Surrogate-model predictions

ML-predicted HSE06 predicts that Pd in interstitial configuration [+2] in zinc-blende GaAs has a migration enthalpy of 0.71 eV.
surrogate HSE06 predicts that a single Nb atom replacing W paired with the Hf_W substitutional defect at nearest-neighbour distance in tungstenite (WS2) (P63/mmc) (remark: shallow levels aren't counted) has a -2/-3 ionization level above the VBM of 1.11 eV.
ML-predicted HSE06 gives the Mo_Zn-Mn_i pair in wurtzite ZnO (P63mc) (remark: shallow levels aren't counted) a position of the +4/+3 level above the VBM of 0.58 eV.
estimated HSE06 gives the 1NN complex of a single Ga atom replacing Hf with a single Cu atom replacing Zr in HfZrO4 (Pc) (an ordered alloy) (remark: shallow levels aren't counted) a -1/-2 ionization level above the VBM of 1.34 eV.
ML-predicted HSE06 predicts that the Ge_Ce-Ce_i complex in fluorite CeO2 has a neutral binding energy of 2.2 eV.
ML-HSE06 predicts that Be on Ga's site next to W on In's site in CuAu-type InGaAs2 (an ordered alloy) has a neutral binding energy of 0.88 eV.
ML-r2SCAN predicts that interstitial Ga atoms in the +1 charge state in rhombohedral LiTaO3 has a migration energy of 1.06 eV.
ML-predicted HSE06 gives O on C's site next to Se on C's site in C (Fd-3m) (remark: shallow levels aren't counted) a +2/+1 level relative to the VBM of 1.24 eV.
ML-estimated HSE06 gives a single Cl interstitial with the Ta-on-In substitution as its nearest neighbour in cubic InP (F-43m) (remark: shallow levels aren't counted) a transition level above valence band (+3/+1) of 0.24 eV.
ML-estimated HSE06 gives the C_O-Zr_La complex in rhombohedral LaAlO3 a binding energy associated with C_O(0) + Zr_La(+1) → C_O–Zr_La(+1) of 0.71 eV.
ML-HSE06 predicts that a complex of an interstitial F atom and substitutional Ga on the Al site at nearest-neighbour separation in zinc-blende AlAs (F-43m) has a binding energy with pair and constituents neutral of 0.03 eV.
ML-predicted r2SCAN gives the +2 state of interstitial Co in ZnSe (F-43m) (zinc-blende) a hopping barrier for long-range diffusion of 0.38 eV.
estimated HSE06 predicts that a complex of P occupying one Si site and a single Cu atom replacing Ge at nearest-neighbour separation in SiGe, ordered as zinc blende (the real alloy is random) has a binding energy of the pair in charge state -2 of 1.36 eV.
estimated HSE06 gives interstitial Cl next to interstitial Na in monoclinic ZrO2 (P21/c) (remark: shallow levels aren't counted) a thermodynamic +2/+1 level above the valence band of 2.24 eV.
ML-estimated HSE06 predicts that the Lu_Si-Sn_Si pair in quartz (SiO2) (P3221) (remark: shallow levels aren't counted) has a transition level below conduction band (0/-1) of 5.56 eV.
surrogate HSE06 gives selenium at an oxygen site beside nitrogen at an oxygen site in β-Ga2O3 a reaction energy gain for N_O(+1) + Se_O(0) → N_O–Se_O(+1) of 1.07 eV.